# ML estimates for known or invented materials (not calculations)

At the ML-r²SCAN level, hexagonal Fe<sub>4</sub>TaSi (P6<sub>3</sub>mc) shows a ΔE<sub>f</sub> of -0.20 eV per atom.

At the ML-r2SCAN+rVV10 with HSE06 band edges level, a RbI(100) (Fm-3m)/In<sub>2</sub>Ge<sub>2</sub>O<sub>7</sub>(010) (C2/m) junction shows a valence band offset (film relative to the substrate) of 1.16 eV.

According to ML-HSE06, the (10-2) surface plane of monoclinic C<sub>11</sub>H<sub>14</sub>N<sub>4</sub>O<sub>9</sub> (P2<sub>1</sub>) (from the bulk band edges) has a valence band maximum below the vacuum level of 6.93 eV.

According to ML-HSE06, trigonal TlSbS<sub>2</sub>O<sub>8</sub> (P-3) has an optical dielectric constant of 3.05.

At the ML model of the study of adsorption in HSE06+D4 (starting from r2SCAN's structures) level, the (110) surface plane of tetragonal AlCd<sub>2</sub>CuS<sub>4</sub> (P-42m) shows an energy of adsorption of CO from the D4-corrected HSE06 hybrid functional of -0.76 eV.

According to ML-r²SCAN, trigonal Ag<sub>6</sub>IrCa<sub>2</sub> (P-3m1) has a bulk modulus B of 80 GPa.

At the ML-r2SCAN+rVV10 level, monoclinic InCdBrCl<sub>2</sub> (P2<sub>1</sub>/m) shows an effective mass of a hole (m*<sub>h</sub>) of 1.91 m_0.

At the ML-r²SCAN level, antimony dissolved at low concentration in tetragonal Ca (I4<sub>1</sub>/amd) shows a ΔH<sub>sol</sub> (elemental solute reference) of -2.44 eV.

At the ML-r2SCAN+rVV10 level, Sn4Sb3Se (Cmmm) shows a modulus of rigidity of 29.1 GPa.

According to ML-r²SCAN, Ru45Ag14Ge16 (P-3) has a ΔE<sub>f</sub> of 0.00 eV per atom.

At the ML-HSE06 level, orthorhombic Ba<sub>2</sub>S<sub>3</sub> (Cmc2<sub>1</sub>) shows an optical dielectric constant of 4.53.

At the ML-r2SCAN+rVV10 with HSE06 band edges level, a TmOI(001) (P4/nmm)/MoSe<sub>2</sub>(0001) (P6<sub>3</sub>/mmc) junction (remark: 4f levels left out) shows a valence band offset (film relative to the substrate) of -1.36 eV.

According to ML-r²SCAN, glassy Zr<sub>85</sub>Ni<sub>10</sub>Ti<sub>5</sub> (remark: a learned potential made the glass) has a formation energy per atom (E<sub>form</sub>) of 0.04 eV per atom.

According to ML-r²SCAN, rhombohedral Ni<sub>2</sub>ZnSc<sub>3</sub> (R-3m) (remark: without LO-TO splitting) has a maximum zone-center phonon frequency (no LO-TO splitting) of 253 1/cm.

At the ML-r²SCAN level, orthorhombic Nb<sub>5</sub>YAs (C222<sub>1</sub>) shows a predicted bandgap energy of 0.00 eV.

At the ML-r2SCAN+U level, MgNi2(PO4)2 (P-1) shows a predicted bandgap energy of 3.83 eV.